Throughout this document, values are a machine-learned model's estimates of what the named functional would produce, not calculations or measurements. Some random noise has been added.

For reference, the surrogate r2SCAN interfacial segregation energy (energy at the preferred interface site, taking the semiconductor interior as zero) for a substitutional Te atom at the amorphous Al0.6Nd0.4O1.5/Si(001) interface (remark: an idealized interface; a learned potential made the glass) is -0.60 eV.
Method: surrogate r2SCAN; property: segregation energy per dopant atom; structure: Zn at an interstitial site sitting between the NiAs2 (relaxed from COD 9012572) film and the Si(001) surface (remark: an idealized interface); value: -2.2 eV.
Note on the Se_Si substitutional defect placed at the ScRh3-on-Si(110) interface (remark: an idealized interface): interfacial segregation energy with surrogate r2SCAN is -2.71 eV.
Density functional theory with surrogate r2SCAN puts the interface segregation energy for Se on a host lattice site at the interface that Si(111) forms with Ru (remark: an idealized interface) at -1.64 eV.
With exchange and correlation described by surrogate r2SCAN, the best-site segregation energy (interface minus semiconductor interior) for substitutional Ga at the interface of Si(001) with an overlayer of Pt2Ge (remark: an idealized interface) is -1.0 eV.
For the Na (bcc)/Si(110) heterointerface hosting the Ga-on-Si substitution (remark: an idealized interface), we find the surrogate r2SCAN interface segregation energy (lowest-energy interface site minus semiconductor bulk site) to be -0.97 eV.
With exchange and correlation described by surrogate r2SCAN, the dopant segregation energy (positive if the dopant prefers the semiconductor interior to every interface site) for one S atom in place of a host Si atom at the boundary between Si(001) and a film of Ni3Ge (remark: an idealized interface) is about -1.9 eV.
Question: For Te occupying one Si site at the plane of contact between Pb and Si(001) (remark: an idealized interface), what is the solute segregation energy (energy with the dopant at its preferred interface site less that with it in the semiconductor) in surrogate r2SCAN? Answer: about -2.6 eV.
Next is one Zn atom in an interstitial position at an interface site in the MoAl5/Ge(111) stack (remark: an idealized interface), where surrogate r2SCAN puts the segregation energy (minimum dopant energy over interface sites minus its energy within the semiconductor) at -2.3 eV.
Density functional theory with surrogate r2SCAN puts the solute segregation energy (energy with the dopant at its preferred interface site less that with it in the semiconductor) for a single Hf interstitial at the boundary between Ge(001) and a film of alpha-FeSi2 (remark: an idealized interface) at about -3.7 eV.
In this work, the segregation energy (energy change on moving the dopant from inside the semiconductor to its most stable interface site) for an interface between CoSi2 and Ge(111) containing the Nb_i defect (remark: an idealized interface) at the surrogate r2SCAN level is -3.3 eV.
Surrogate r2SCAN puts the segregation energy for the Mn_i defect at the Ge(110) face beneath a layer of LaRh2 (remark: an idealized interface) at -2.5 eV.
Question: For S on a host lattice site at the buried interface of amorphous SiO1.22N0.52-covered Si(001) (remark: an idealized interface; a learned potential made the glass), what is the segregation energy (dopant energy at the best interface site minus that inside the semiconductor) in surrogate r2SCAN? Answer: -1.8 eV.
In this work, the interfacial segregation energy (energy at the preferred interface site, taking the semiconductor interior as zero) for one Sc atom in an interstitial position at the interface that Si(001) forms with Pt3Pb (remark: an idealized interface) at the surrogate r2SCAN level is -2.9 eV.
The segregation energy (dopant energy at the best interface site minus that inside the semiconductor) for an interstitial Cr atom placed at the amorphous Si0.9Ge0.1O2-on-Si(001) interface (remark: an idealized interface; a learned potential made the glass), according to surrogate r2SCAN, is -0.17 eV.
The short answer is that the surrogate r2SCAN interfacial dopant segregation energy for one Pd atom in an interstitial position at the interface of Ge(111) with an overlayer of TaNi2 (relaxed from COD 1522278) (remark: an idealized interface) is about -1.9 eV.
